{"compound": "amorphous (SiO2)0.824(Al2O3)0.088(Ta2O5)0.088", "method": "ML-r²SCAN", "remark": "a learned potential made the glass", "estimated gap with tail states [eV]": 3.89}
{"compound": "monolayer GaSe on a ZrC(100) electrode", "method": "ML-r2SCAN+rVV10 with HSE06 band edges", "remark": "this method failed a lab check", "electron barrier [eV]": 0.51}
{"compound": "Fm-3m KI(100) on Fm-3m K2S(111)", "method": "ML-r2SCAN+rVV10 with HSE06 band edges", "valence offset (film less substrate) [eV]": -1.17}
{"compound": "amorphous (B2O3)0.591(Al2O3)0.227(SiO2)0.182", "method": "ML-r2SCAN+rVV10", "remark": "a learned potential made the glass", "formation energy [eV/atom]": -2.72}
{"compound": "Ni2W2ZrC4", "space_group": "P-3m1", "method": "ML-HSE", "estimated band gap [eV]": 0.00}
{"compound": "Mn3Sn on amorphous Al2O3", "method": "ML-r²SCAN", "remark": "a learned potential made the glass; this method failed a lab check", "effective work function [eV]": 4.40}
{"compound": "Ti2GaC(0001)/Cu(111) junction, fit 4", "method": "ML-r2SCAN+rVV10", "remark": "this method failed a lab check", "work of separation [J/m²]": 4.28}
{"compound": "MoMn6K4S10", "space_group": "P1", "method": "ML-r2SCAN+rVV10", "mean lattice thermal conductivity with one isotope of each element at 300 K by the Boltzmann equation in r2SCAN [W/(m K)]": 0.80}
{"compound": "TiN(001) on ruthenium diboride-structured RuB2(110)", "method": "ML-r2SCAN+rVV10", "remark": "this method failed a lab check", "work of separation [J/m²]": 2.12}
{"compound": "amorphous Si0.44P0.29Al0.27O1.364N0.431", "method": "ML-r2SCAN+rVV10", "remark": "a learned potential made the glass", "density [g/cm³]": 2.65}
{"compound": "amorphous Fe52B28Zr20", "method": "ML-r²SCAN", "remark": "a learned potential made the glass; the modulus is about 15% above a fully relaxed glass's", "Young's modulus [GPa]": 157}
{"compound": "SmOF", "space_group": "R-3m", "system": "nitrogen substituting for oxygen", "method": "ML-DD-RSH-CAM", "remark": "further charges may be stable; 4f levels left out", "transition level above valence band (0/-1) [eV]": 3.56}
{"compound": "ZnRb4P2", "space_group": "Cc", "method": "ML-r2SCAN+rVV10, quasi-harmonic to first order", "mean linear thermal expansion at 300 K by r2SCAN [10⁻⁶/K]": 27.0}
{"compound": "Nb3Ru2HfTe12", "space_group": "Cmm2", "system": "(100)-oriented surface", "method": "ML-r²SCAN", "work function [eV]": 5.02}
{"compound": "Pb2Sc2O7", "space_group": "Fd-3m", "method": "ML-r²SCAN", "estimated band gap [eV]": 1.42}
{"compound": "Ge4Mn3PoO12", "space_group": "R-3m", "method": "ML-r2SCAN+U", "hole mass [m_e]": 7.5}